Approximate values from a learned model for materials that may not exist.

When trigonal Nb3SBr6Cl [P3m1] is calculated with ML-r2SCAN+rVV10, the m_e* is 3.1 m₀.